Q: What does ML-r2SCAN+rVV10 give for Cs$_{2}$KCa$_{2}$Br$_{7}$ (I4/mmm)?
A: The valence-band hole effective mass is 4.2 m0.

Task: estimate the ML-DFT-r2SCAN result for Zn(BH$_{4}$)$_{2}$ (I4$_{1}$22).
Answer: valence-band hole effective mass 1.51 m0